Estimated by a model fitted to DFT

When NbP(001) grown on NiSi2(111) is calculated with estimated r²SCAN+rVV10, the ideal work of separation (W_sep) is 4.1 J/m².
When Sn(100) grown on SrZnO2(100) is calculated with estimated r²SCAN+rVV10 (remark: this method failed a lab check: work of separation), the ideal work of separation (W_sep) is 0.7 J/m².
When P63/mmc Ti2GaN(0001) on Fm-3m Ca(100) is calculated with estimated r²SCAN+rVV10, the ideal work of separation (W_sep) is 2.2 J/m².
We ran estimated r²SCAN+rVV10 on ScRh3(100) grown on NdTe(100) and found that its ideal work of separation (W_sep) is 2.9 J/m².
When Nb3Pt(110) grown on Ni3S2(01-12) is calculated with estimated r²SCAN+rVV10, the ideal work of separation (W_sep) is 4.4 J/m².
When V(110) grown on Sb2TeSe2(0001) is calculated with estimated r²SCAN+rVV10 (remark: this method failed a lab check: work of separation), the ideal work of separation (W_sep) is 2.3 J/m².
When Pnnm CrB4(100) on P4/mbm Hf3Ge2(100) is calculated with estimated r²SCAN+rVV10, the ideal work of separation (W_sep) is 4.4 J/m².
We ran estimated r²SCAN+rVV10 on NbAu2(11-20) grown on ScAlN2(110) [wurtzite (10-10)] (remark: this method failed a lab check: work of separation) and found that its ideal work of separation (W_sep) is 2.4 J/m².
We ran estimated r²SCAN+rVV10 on OsP2(001) grown on MgNb2O6(100) and found that its ideal work of separation (W_sep) is 1 J/m².
When Ir(110) grown on V2C(110) is calculated with estimated r²SCAN+rVV10, the ideal work of separation (W_sep) is 6.9 J/m².
We ran estimated r²SCAN+rVV10 on Pnma MoGe2(101) on Immm V3B4(001) and found that its ideal work of separation (W_sep) is 4.1 J/m².
When SrSn(111) grown on SiGe(110) is calculated with estimated r²SCAN+rVV10 (remark: this method failed a lab check: work of separation), the ideal work of separation (W_sep) is 1.5 J/m².